Rough figures, taken from calculations and perturbed at random.

In this work, the substitutional impurity energy on the germanium site in the bulk region of Si<sub>0.5</sub>Ge<sub>0.5</sub>, referenced to the principal interface site for the Si<sub>0.5</sub>Ge<sub>0.5</sub>/Si(111) heterostructure with an interfacial Ge or Si atom replaced by Bi (sheet concentration of 1.95×10¹⁴ atoms/cm²) (remark: the alloy is an ordered stand-in) at the approximate HSE06 hybrid DFT level is 0.0 eV.
In this work, the average segregation energy per defect for the W Σ19(116) GB + B (interstitial, site 1) at the approximate r2SCAN meta-GGA level is -4.05 eV.
For the pairing energy for (Al<sub>Hf</sub>-W<sub>Hf</sub>)<sup>×</sup> from Al<sub>Hf</sub>′ + W<sub>Hf</sub><sup>•</sup> (positive means attraction) of the W<sub>Hf</sub>–Al<sub>Hf</sub> center in HfO<sub>4</sub>Zr (Pc, #7, ordered alloy phase), approximate PBE0 yields 0.3 eV.
The approximate HSE06 hybrid DFT number for the pairing energy for neutral pair from neutral constituents (positive means attraction) of the Y<sub>Ti</sub>–Y<sub>Ti</sub> center in anatase (O<sub>2</sub>Ti) is 0.59 eV.
Within the approximate HSE06 hybrid DFT approximation, the (−/2−) level relative to the valence band maximum for the Si<sub>As</sub>–Be<sub>B</sub> center in cubic AsB takes the value about 0.52 eV.
For Pt migration by the interstitial mechanism in GaAs (F-43m, zinc-blende, charge 0), the 3D migration barrier expected from approximate HSE06 hybrid DFT is 0.25 eV.
What does approximate r2SCAN meta-GGA give for the segregation energy at the most favorable site of Au alloyed with P (T = 450 K)? -0.9 eV.
Entry for a Σ5(310) grain boundary in Mo with S for its roomy atom, in a 2-fold cell: approximate r2SCAN meta-GGA average segregation energy per defect = -2.05 eV.
Method: approximate HSE06 hybrid DFT; property: substitutional impurity energy on the germanium site in the bulk region of Si<sub>0.5</sub>Ge<sub>0.5</sub>, referenced to the principal interface site; structure: the Si<sub>0.5</sub>Ge<sub>0.5</sub>/Si(110) heterostructure with an interfacial Ge or Si atom replaced by Se (sheet concentration of 1.19×10¹⁴ atoms/cm²) (remark: the alloy is an ordered stand-in); value: -0.02 eV.
In this work, the ΔE<sub>v</sub> (ZnSe relative to Zn<sub>0.875</sub>Cd<sub>0.125</sub>S<sub>0.1875</sub>Se<sub>0.8125</sub>) for the junction between ZnSe and Zn<sub>0.875</sub>Cd<sub>0.125</sub>S<sub>0.1875</sub>Se<sub>0.8125</sub>, pseudomorphic on ZnSe(001) at the approximate HSE06 with spin–orbit coupling level is -0.2 eV.
